Estimates from a network trained on simulations for real and hypothetical materials.

In0.6875Ga0.3125Sb/In0.5Al0.5Sb on GaSb(001) by ML-HSE06 + spin-orbit coupling (remark: this method failed a lab check) → hole barrier from the first layer into the second 0.28 eV
Mn-Cu-Pd-Rh compound Mn₃Cu₂Pd₂Rh [Pmm2], (001)-oriented surface by ML-r2SCAN → work function 4.48 eV
Cs₄Bi₂S₅ (cesium bismuth sulfide) [Cm] by ML-r2SCAN+rVV10 → electron effective mass 1.15 electron masses
largely disordered Pt3Zr on amorphous ZrO2 by ML-r2SCAN (remark: a learned potential made the glass; this method failed a lab check) → effective work function 4.28 eV